All results below come from a machine-learned surrogate that estimates what the named method would give; none is a calculation or measurement. Some random noise has been added.

With the ML-estimated HSE functional, the binding energy for neutral pair from neutral constituents (isolated defects minus complex) for Br on O's site next to interstitial Ni in theta-Al2O3 (C2/m) works out to -0.7 eV.
The interfacial segregation energy for the NbNi$_3$/Si(100) heterointerface hosting the W_i defect (remark: an idealized interface), according to ML-estimated r²SCAN, is -2.2 eV.
ML-estimated r²SCAN bulk-to-interface segregation energy for the Zr interstitial in the interfacial region of Sb (arsenic type)/Si(100) (remark: an idealized interface): -1.1 eV.
Using ML-estimated HSE, we find that the binding energy of the complex (neutral defects, energy released on pairing) for the H–Mo complex (H_{O}–Mo_{i}) in cubic scandium(III) oxide (Ia-3, cubic) is about 2.58 eV.
Note on a single Bi2V defect in Si-I (remark: all defects neutral): cumulative binding energy with ML-estimated HSE is 3.9 eV.
The binding energy for neutral pair from neutral constituents (energy released on pairing) for a complex of a substitutional indium impurity at the boron site and a substitutional indium impurity at the boron site (InB–InB) in cubic boron arsenide, according to ML-estimated HSE, is 0.3 eV.
The best-site segregation energy (interface minus semiconductor interior) for an interstitial Co atom at the interface between Y and Si(100) (remark: an idealized interface), according to ML-estimated r²SCAN, is -2.8 eV.
In ML-estimated HSE, the interstitial trapping energy associated with one Ti atom in an interstitial position added to a vacancy whose nearest neighbours include two C in Si-I (remark: all defects neutral) is 4.3 eV.
For Ba on Si's site next to interstitial S in diamond cubic Si (Fd-3m), ML-estimated HSE gives the binding energy (positive if they attract) (between neutral defects) as about 2.07 eV.
The entry for the (Pt_Si–Se_Ge) defect complex in zincblende Si₀.₅Ge₀.₅ (an ordered alloy) records the ML-estimated HSE E_bind (positive if bound) for neutral pair from neutral constituents as 2.3 eV.
Property: E_b (neutral defects, isolated defects minus complex); system: a vacancy of Sr next to Cd on Ti's site in tetragonal SrTiO3 (I4/mcm); ML-estimated HSE value: -0.9 eV.
The ML-estimated HSE functional places the binding energy (positive if they attract) (between neutral defects) for Se_N-Y_Si in beta-Si3N4 at 6.0 eV.
The ML-estimated r²SCAN functional places the segregation energy (energy change on moving the dopant from inside the semiconductor to its most stable interface site) for the BaSi/Ge(111) interface with an interstitial Zn atom (remark: an idealized interface) at -1.98 eV.
Our ML-estimated r²SCAN estimate of the work of separation for an overlayer of Re(0001) on Mo$_2$N(001) with 8.9e14 F atoms per square centimetre at the buried interface (remark: not checked against measurements) is about 0.74 J/m^2.
We consider an overlayer of TiN(001) on WSi$_2$(001) with 1/2 ML of C at the buried interface (remark: not checked against measurements), for which the ML-estimated r²SCAN relaxed work of separation (impurity left on the energetically preferred surface) is 0.23 J/m^2.
The table lists the ML-estimated r²SCAN best-site segregation energy for interstitial Ni located at the Si(111)/CrGe (FeSi type) boundary (remark: an idealized interface) as about -1.5 eV.
ML-estimated r²SCAN | one Mn atom in an interstitial position at the interface that Si(100) forms with Ta (remark: an idealized interface) | best-site segregation energy | -2.3 eV
